Surrogate-model predictions (not first-principles results):

Within ML-r²SCAN, TmTi$_2$PbIO$_6$ [C2] (remark: without LO-TO splitting) is found to have a highest optical phonon frequency at Γ of 770 cm-1.

Within ML-r²SCAN+rVV10, ZnSnAsP [Cc] (remark: without LO-TO splitting) is found to have a highest optical phonon frequency at Γ of 338 cm-1.

CsCa$_2$Cl$_3$O$_4$ [P$\bar{3}$m1] was studied in ML-r²SCAN (remark: without LO-TO splitting), where its highest optical phonon frequency at Γ equals 941 cm-1.

KBr$_2$ [Pnna] was studied in ML-r²SCAN+rVV10 (remark: without LO-TO splitting), where its highest optical phonon frequency at Γ equals 194 cm-1.

Within ML-r²SCAN, Eu$_2$BrIF$_2$ [P4mm] (remark: without LO-TO splitting) is found to have a highest optical phonon frequency at Γ of 276 cm-1.

Be$_2$IBr$_5$ [C2] was studied in ML-r²SCANh (remark: without LO-TO splitting), where its highest optical phonon frequency at Γ equals 640 cm-1.

barium dichromate (BaCr$_2$O$_7$) [C2/c] was studied in ML-r²SCAN (remark: without LO-TO splitting), where its highest optical phonon frequency at Γ equals 1040 cm-1.

Within ML-r²SCAN, Ti$_3$Pt$_4$Sb$_4$ [I$\bar{4}$2m] (remark: without LO-TO splitting) is found to have a highest optical phonon frequency at Γ of 271 cm-1.

Within ML-r²SCAN+U, CaPd2FeO6 [R3] (remark: without LO-TO splitting) is found to have a highest optical phonon frequency at Γ of 587 cm-1.

Sr$_4$HfZr$_3$O$_{12}$ [P$\bar{1}$] was studied in ML-r²SCAN (remark: without LO-TO splitting), where its highest optical phonon frequency at Γ equals 804 cm-1.

Within ML-r²SCAN+U, Lu2CoMnO6 [P21/c] (remark: without LO-TO splitting) is found to have a highest optical phonon frequency at Γ of 639 cm-1.

Tb$_3$Sb$_5$O$_{12}$ [I$\bar{4}$3m] was studied in ML-r²SCAN (remark: without LO-TO splitting), where its highest optical phonon frequency at Γ equals 711 cm-1.